Estimated by a model fitted to DFT

When the sillenite Bi12SiO20 (100)/cubic Rb2PtCl6 (100) interface is calculated with estimated r²SCAN+rVV10, the interface separation energy is 0.32 J/m².
We ran estimated r²SCAN+rVV10 on the monoclinic Pd7Se2 (001)/cubic BaNbO3 (100) interface and found that its interface separation energy is 1.68 J/m².
When the rhombohedral AlF3 (01-12)/monoclinic ZnWO4 (010) interface is calculated with estimated r²SCAN+rVV10, the interface separation energy is 0.67 J/m².
When the tetragonal CoPt (101)/hcp Os (0001) interface is calculated with estimated r²SCAN+rVV10, the interface separation energy is 5.31 J/m².
We ran estimated r²SCAN+rVV10 on the L10 NbIr (110)/hexagonal CuS (0001) interface and found that its interface separation energy is 2.85 J/m².
We ran estimated r²SCAN+rVV10 on the tetragonal CuAu (101)/rhombohedral RbHoS2 (10-14) interface (remark: this method failed a lab check: work of separation) and found that its interface separation energy is 0.99 J/m².
When Cmcm ZrSi2(001) on Pm-3m TiTc(110) is calculated with estimated r²SCAN+rVV10, the interface separation energy is 4.05 J/m².
When the hexagonal Pr (0001)/hexagonal ZnS (10-10) [4H polytype] interface is calculated with estimated r²SCAN+rVV10 (remark: this method failed a lab check: work of separation), the interface separation energy is 1.91 J/m².